crystal  space group  system  method  remark  result
MnZrO₃  R3c  Lu_Zr  ML-DD-RSH-CAM  further charges may be stable  acceptor ionization energy (0/-) 1.29 eV
InRhO₃  Pnma  neutral V_O, O-rich  ML-DFT (r2SCAN)  -  E_f 3.35 eV
(10-10)-oriented Ca₃Mg₃In₂Ga surface  P-62m  -  ML-DFT (r2SCAN)  -  vacuum work function 3.11 eV
Au(100) [Fm-3m]/ZnAs(100) [Pbca] interface  -  -  ML-r2SCAN+rVV10 with HSE06 band edges  this method failed a lab check  n-type Schottky barrier height 0.86 eV
monolayer WSSe (Se side down) supported on TiTe₂  -  -  ML-r2SCAN+rVV10 with HSE06 band edges  this method failed a lab check  n-type Schottky barrier height 1.63 eV
BVO₄  I4₁/a  B–V antisite pair, charge: 0  ML-DFT (r2SCAN)  -  defect formation energy E_form of a closely spaced antisite pair 2.19 eV
monolayer h-BN supported on NbS₂  -  -  ML-r2SCAN+rVV10  -  unrelaxed interfacial cleavage energy 0.29 J m⁻²
Os(0001) in contact with BaF₂(111) (fluorite structure)  -  -  ML-r2SCAN+rVV10  this method failed a lab check  interfacial work of separation 0.59 J m⁻²